These calculated values have been blurred a little, so none is exact

polar orthorhombic hafnium dioxide (Pca2₁, No. 29), complex of a La substitutional on Hf and a Zr substitutional on Hf; approximate HSE06; binding energy for La_Hf⁰ + Zr_Hf⁰ ⇌ (La_Hf–Zr_Hf)⁰ (isolated defects minus complex) 0.08 eV
4H-carborundum (P6₃mc, No. 186), complex of a N interstitial defect and an O interstitial defect; approximate HSE06 (remark: N_i–O_i can rearrange into a lower defect; N_i can rearrange into a lower defect); binding energy for neutral defects (isolated defects minus complex) 0.77 eV
c-elemental silicon, complex of In at a substitutional site and Sb at a substitutional site; approximate HSE06; binding energy for In_Si⁻ + Sb_Si⁺ ⇌ (In_Si–Sb_Si)⁰ (isolated defects minus complex) 0.72 eV